Estimates, from a fitted model

Columns: ML-estimated enthalpy of formation [eV/atom]; ML-estimated Debye temperature [K]; ML-estimated polycrystalline bulk modulus [gigapascals]; ML-estimated fusion temperature [K]; ML-estimated average volume per atom [Å³]
lanthanum pentaphosphate: -2.67 420 54 1066 13.48
Ag₂TeS₄: -0.07 162 22.8 664 23.3
molybdenum sodium oxide (Mo₂Na₂O₇): -2.10 336 42.5 914 14.08
rubidium aluminum hydride (RbAlH₄): -0.29 235 10.1 504 17.65
sodium manganese platinum sulfide (Na₄Mn₂Pt₂S₁₁): -0.77 246 38.8 969 20.8
As₇O₁₃: -1.37 277 28.7 648 14.22
Mn-Pd compound Mn₇Pd₃: -0.26 339 100 1477 14.73
SrCrO(VO₄) (#2): -2.73 444 82 1801 13.08
Al-Cu compound AlCu₆: -0.11 353 132 1290 12.22
calcium sulfide (Ca₂S₃): -1.88 357 53 1399 22.8
KClO₂F₂: -1.07 206 13.9 381 16.98
I4/mmm LuGe2: -0.61 278 84 1432 19.63
ordered LiI₀.₂₅Br₀.₇₅: -1.69 230 23.7 778 23.1
Li3InP2: -0.71 441 45.8 1278 17.66
GaH12O6Tc3: -0.89 357 38.8 680 9.19
Ni0.81Au0.19: 0.00 345 181 1527 12.05
Mn10V9Si9: -0.50 540 162 1844 12.57
Os0.06Bi0.94F3: -2.35 232 40.1 854 13.96
BiS: -0.30 165 40.1 959 26.7
cerium neodymium oxide (Ce₀.₂₁Nd₀.₇₉O₁.₈₅): -3.62 407 142 2372 14.97
RbTaO₂F₂: -3.17 287 62 1292 16.09
Nd2CaO4: -3.58 401 113 2295 15.04
samarium europium oxide (Sm₂EuO₄): -3.63 354 115 2296 15.55
cesium thallium iodide (Cs₂TlI₅): -1.09 90.4 9.4 668 47.5
Li2CoS2O6: -1.73 406 47.1 921 12.30
TeH₄CuO₄ (#88): -0.89 311 37.5 633 10.08
Ca2W: 0.16 202 30.2 1327 32.1
F₆Br₆: -0.58 144 9.6 250 21.9
lanthanum barium gallium fluoride (LaBaGa₂F₁₁): -3.59 315 53 1030 13.49
AgHF2: -1.38 167 34.9 506 12.54
Ho-Nb compound HoNb₂: -0.02 182 104 1813 21.5
Au2P: 0.00 170 101 983 17.90